ML-r2SCAN+rVV10 predicts that a neutral Br vacancy in monoclinic Ba2AgBr3 [P21/m] (at the Br-rich extreme) has an energy of formation of 3.70 eV.
ML-r2SCAN predicts that SrMoO4 [I41/amd] has a low-frequency dielectric constant of 6.9.
an ML model of the study of adsorption in HSE06+D4 (starting from r2SCAN's structures) predicts that the (001) face of tetragonal NpPd5O [P4/mmm] has a CO adsorption energy (HSE06+D4) of -1.55 eV.
ML-r2SCAN, quasi-harmonic to first order predicts that Y3Ho9Bi3AsC4 [C2/m] has a r²SCAN orientation-averaged coefficient of linear thermal expansion at 300 K of 9.1 ppm/K.
ML-r2SCAN gives orthorhombic Hf2Ti3PbO12 [Cmm2] an estimated energy band gap of 2.07 eV.
ML-r2SCAN+rVV10 with HSE06 band edges predicts that the Pd(111)/rutile-structured TiO2(101) interface has an electron Schottky barrier of 0.84 eV.
ML-r2SCAN gives the (110) face of orthorhombic Y3Ni4Zn4 [Fdd2] an E_vac − E_F of 3.46 eV.
ML-r2SCAN gives the (10-17) surface of RbAlS2 [R-3m] a surface energy σ of 0.21 J/m^2.
ML-r2SCAN gives orthorhombic CsBeLa3O6 [Pna21] a low-frequency dielectric constant of 21.1.
ML-PBEsol predicts that the (2-21) surface of Sc7Ti4P12 [P-1] has a surface energy σ of 0.99 J/m^2.
ML-r2SCAN+rVV10 predicts that Sn3Te2Pd3Se [P21] has a formation energy from the elements of -0.45 eV atom⁻¹.
ML-r2SCAN gives tetragonal Ti4CrIn3 [P4/mmm] an estimated energy band gap of 0.00 eV.